At the ML-r²SCAN level, CuMgAgSi3 (Fmmm, orthorhombic) shows a reflectance at the dip of 49 %.
According to ML-r²SCAN, Ti3Nb7B20 (Pmmm) has a reflectivity for light of wavelength 650 nm of 62 %.
According to ML-r²SCAN, Sr6ZrO8 (P4, tetragonal) has an effective mass of the electron polaron of 0.9 m0.
At the ML-r²SCAN+rVV10 level, a Cd(0001) coating on Ta-ended Ta2B(001) (remark: this method failed a lab check) shows a work of adhesion (lesser of the work of separation and twice the metal surface energy) of 0.9 J m-2.